Estimated by a model fitted to DFT

compound  functional  remark  work of separation W<sub>sep</sub> [J m⁻²]
film of Mo<sub>3</sub>B<sub>2</sub> (110) on PtSn (10-10)  estimated r2SCAN+rVV10  -  3
Pm-3m VRh3(100) on P63/mmc Ti3AlC2(0001)  estimated r2SCAN+rVV10  -  5.5
film of IrGe (001) on RbO (001)  estimated r2SCAN+rVV10  this method failed a lab check: work of separation  0.5
film of TbN (100) on MgAl<sub>2</sub>O<sub>4</sub> (100)  estimated r2SCAN+rVV10  -  2
I41/amd ScVO4(100) on I4/mmm SrO2(001)  estimated r2SCAN+rVV10  -  0.4
film of PtSb (10-10) on AlInP<sub>2</sub> (001) [zincblende (100)]  estimated r2SCAN+rVV10  this method failed a lab check: work of separation  1.3
film of BaNb<sub>4</sub>O<sub>6</sub> (001) on TiCoSb (100)  estimated r2SCAN+rVV10  this method failed a lab check: work of separation  1.7
film of NbP (103) on NbB (111)  estimated r2SCAN+rVV10  -  3.6
film of Mo<sub>2</sub>C (111) on Pd (110)  estimated r2SCAN+rVV10  -  4.7
film of Cu<sub>3</sub>VSe<sub>4</sub> (100) on Cu<sub>2</sub>ZnSnS<sub>4</sub> (001)  estimated r2SCAN+rVV10  -  1.3
film of Ni<sub>3</sub>P (110) on Sb<sub>2</sub>Te (0001)  estimated r2SCAN+rVV10  -  1.2
film of BaS (100) on TiO<sub>2</sub> (100) (P4<sub>2</sub>/mnm)  estimated r2SCAN+rVV10  -  0.7
film of Cu<sub>3</sub>NbS<sub>4</sub> (100) on PrAlO<sub>3</sub> (01-12)  estimated r2SCAN+rVV10  -  1.2
film of Mo<sub>2</sub>B (001) on ZrRu (111)  estimated r2SCAN+rVV10  -  4.7
film of PdCu<sub>3</sub> (111) on Sr (10-11)  estimated r2SCAN+rVV10  -  2.2
film of MgPd (110) on PtCoO<sub>2</sub> (0001)  estimated r2SCAN+rVV10  -  4.6
film of TiS<sub>2</sub> (0001) on BeO (10-10)  estimated r2SCAN+rVV10  -  0.3
film of NbRuSb (110) on CsS (101)  estimated r2SCAN+rVV10  -  1.6
P-3m1 Sb2Te(0001) on Fm-3m BaS(100)  estimated r2SCAN+rVV10  this method failed a lab check: work of separation  0.3
film of Co<sub>2</sub>FeAl (111) on SiC (111)B (F-43m)  estimated r2SCAN+rVV10  this method failed a lab check: work of separation  3.9
film of V<sub>3</sub>B<sub>4</sub> (001) on Co<sub>2</sub>B (110)  estimated r2SCAN+rVV10  -  5.1
film of NbB (111) on Cu (111)  estimated r2SCAN+rVV10  -  3.6
film of Mo (111) on CaF<sub>2</sub> (110)  estimated r2SCAN+rVV10  this method failed a lab check: work of separation  1.1
film of TaAs (103) on HfRu (100)  estimated r2SCAN+rVV10  -  3.6